According to ML-r2SCAN+rVV10 with HSE06 band edges, Fm-3m Ir(111) on P-3m1 MgBr2(0001) (remark: this method failed a lab check) has a barrier height ΦBn of 2.38 eV.
According to ML-r2SCAN with HSE06 band edges, AlGaAs2(110) covered by Hf3Rh5 (remark: this method failed a lab check) has a barrier height ΦBn of 0.82 eV.